Learned estimates of DFT results for possibly hypothetical materials (not simulated directly)

Compound & Symmetry & Case & Theory & Remark & Result \\
\hline
tetragonal SrGaSnB$_2$Ir$_5$ & I-4, no. 82 & - & ML-DFT-r2SCAN & - & formation energy -0.43 eV per atom \\
orthorhombic Pb$_2$Ga$_4$Ca$_3$ & Cmce, no. 64 & - & ML-DFT-r2SCAN & - & estimated energy band gap 0.00 eV \\
K3Fe(AsO4)2 & P-3m1 & - & ML-DFT-HSE06 & - & estimated energy band gap 3.54 eV \\
monoclinic MgGa$_2$GeO$_6$ & P2$_1$/c, no. 14 & - & ML-DFT-r2SCAN & - & effective mass of electrons 0.31 m_e \\
amorphous Ti53Al26Hf21 oxide & - & - & ML-r²SCAN+rVV10 & a learned potential made the glass & Young modulus 139 GPa \\
melt-quenched amorphous Ge$_{58}$H$_{42}$ (1.881 g/cc) & - & - & ML-r²SCAN+rVV10 & a learned potential made the glass & Young modulus 59 GPa \\
Co2Cr(BO3)3 & C2/c & (310) surface & ML-DFT-r2SCAN & - & r²SCAN adsorption energy of H -1.58 eV \\
tetragonal NaAsN$_2$ & I-42d, no. 122 & (110) surface & ML-DFT-r2SCAN & - & surface energy 1.34 J m-2 \\
LaIr$_2$ contact on ZnO(000-1) & - & - & ML-r²SCAN with HSE06 band edges & this method failed a lab check & Schottky barrier Φ$_n$ 0.05 eV \\
orthorhombic Sr$_2$PO$_3$N & Pnma, no. 62 & carbon on the nitrogen site & ML-DFT-HSE06 & further charges may be stable & (0/−1) level relative to the valence band maximum 2.22 eV \\
monolayer MoSSe (S side down) on VS2 & - & - & ML-r²SCAN+rVV10 with HSE06 band edges & this method failed a lab check & Schottky barrier Φ$_n$ 1.11 eV \\
Zn$_{0.3125}$Cd$_{0.6875}$Se/In$_{0.1875}$Al$_{0.8125}$As$_{0.625}$Sb$_{0.375}$ interface grown on InP(001) & - & - & ML-HSE06 with spin–orbit coupling & this method failed a lab check & valence-band offset (first layer minus the second layer) -0.92 eV \\